Neural-network predictions for possibly hypothetical materials (not simulated directly)

ML-HSE06 run on monoclinic C₁₉H₁₆N₄O (space group Cc), (010) surface, from the bulk band edges finished: ionization energy = 5.69 eV
ML-r2SCAN+rVV10 run on amorphous Hf44Al24Bi22La10 oxide (remark: a learned potential made the glass) finished: formation energy = -3.13 eV/atom
ML-r²SCAN run on monoclinic Cs₂Na₄Ge₂O₇ (space group P2₁) finished: hole mass = 15.0 m_e
ML-r²SCAN run on largely disordered HfY/a-ZrO₂ interface (remark: a learned potential made the glass; this method failed a lab check) finished: effective work function = 3.52 eV
ML-HSE06 run on rhombohedral LiCdCl₃ (lithium cadmium chloride) (space group R3̄) finished: estimated band gap = 5.28 eV
ML-r²SCAN run on amorphous Si66B34 oxynitride with 19% N (remark: a learned potential made the glass) finished: static dielectric constant = 4.21
ML-r²SCAN run on orthorhombic Hf₆Zr₃N (hafnium zirconium nitride) (space group Cmc2₁) finished: shear modulus = 65 GPa
ML-r²SCAN run on hexagonal AcInO₃ (actinium indium oxide) (space group P6₃cm) finished: mean lattice thermal conductivity with one isotope of each element at 300 K by the Boltzmann equation in r2SCAN = 9.5 W/(m K)
ML-r2SCAN+U and HSE06 run on monoclinic Fe₁₂Sb₂O₂₁ (space group P2/c) finished: electronic permittivity = 5.05
ML-r²SCAN run on orthorhombic SnSe₂ (tin diselenide) (space group Ibam), (010) surface finished: surface energy = 0.03 J/m²
ML-r²SCAN run on tetragonal Pd-Mg-Mo compound PdMgMo (space group I4mm) finished: shear modulus = 64 GPa
ML-r²SCAN run on tetragonal Zr-Rh-Ir compound ZrRh₄Ir (space group P4/mmm) finished: phonon-limited resistivity at 300 K = 16.2 μΩ cm
ML-r²SCAN run on Y2ZrO5 (space group Cmc21) finished: formation energy = -3.81 eV per atom
ML-r²SCAN run on amorphous Ni73P27 (remark: a learned potential made the glass; the modulus is about 15% above a fully relaxed glass's) finished: Young's modulus = 121 GPa
ML-r²SCAN run on monoclinic Sr₁₅ZnS₃₂ (strontium zinc sulfide) (space group C2), (101̄) surface finished: surface energy = 0.41 J/m²
ML-r2SCAN+rVV10 with HSE06 band edges run on F-43m InP(110) on R-3m CuAlO2(01-12) finished: valence offset (film less substrate) = 0.63 eV
ML-r2SCAN+rVV10 run on amorphous Si71Al22La7 oxide (remark: a learned potential made the glass) finished: density = 2.68 g/cm³
ML-r2SCAN+rVV10 with HSE06 band edges run on Cu₃Au(111)–GaN(112̄0) (wurtzite type) interface finished: electron barrier = 1.40 eV
ML-r²SCAN run on Cu15Ta3Nb2S20 (space group P-42m) finished: hole mass = 1.21 m_e
ML-r²SCAN run on orthorhombic Mg₅Ge (magnesium germanide) (space group Cmmm) finished: plasma frequency = 6.60 eV
ML-r2SCAN+U+rVV10 run on tetragonal KCuCl₃ (potassium copper trichloride) (space group P4₂/mbc) finished: estimated band gap = 1.11 eV
ML-PBEsol run on Sr7GdO8 (space group Fm-3m) finished: phonon-limited resistivity at 300 K = 31.0 μΩ cm
ML-HSE06 with spin–orbit coupling run on InP0.8125Sb0.1875/Cd0.375Mg0.625S0.4375Se0.5625 on GaAs(001) (remark: this method failed a lab check) finished: hole barrier from the first layer into the second = 1.71 eV
ML-r2SCAN+rVV10 with HSE06 band edges run on monolayer ZrSe3 on NbS2 (remark: this method failed a lab check) finished: electron barrier = 1.13 eV
ML-r2SCAN+rVV10 run on rhombohedral MgMnTe₂ (magnesium manganese telluride) (space group R3m) finished: electron effective mass = 1.87 electron masses
ML-HSE06 with spin–orbit coupling run on AlAsP (P fraction 0.3125)/InGaAs (In fraction 0.25) interface grown on Al₀.₃₁₂₅Ga₀.₆₈₇₅As(001) (remark: this method failed a lab check) finished: electron barrier from the first layer into the second = -0.20 eV
ML-r²SCAN run on amorphous Fe₈₇Cr₇B₆ (remark: a learned potential made the glass; the modulus is about 15% above a fully relaxed glass's) finished: Young's modulus = 146 GPa
ML-r2SCAN+rVV10 run on Pmmn Cu₃Sn(001) deposited on P6₃/mmc Ti(0001) (remark: this method failed a lab check) finished: work of separation = 3.47 J/m²
ML-r2SCAN+rVV10 run on tetragonal Rb₃In₂Cu₂Si₂Se₅S₈ (space group I4̄) finished: bulk modulus = 23.4 GPa
ML-r2SCAN+rVV10 with HSE06 band edges run on Cu(001)–LaGaO₃(010) (orthorhombic perovskite type) interface finished: electron barrier = 2.84 eV
ML-r2SCANh run on rhombohedral ThNBr (thorium nitride bromide) (space group R3̄m), neutral N vacancy defect, nitrogen chemical potential at its upper limit finished: formation energy = 4.46 eV
ML-r²SCAN run on monoclinic Ca-Mo-Li compound Ca₃Mo₂Li₃ (space group Pm) finished: formation energy = 0.15 eV per atom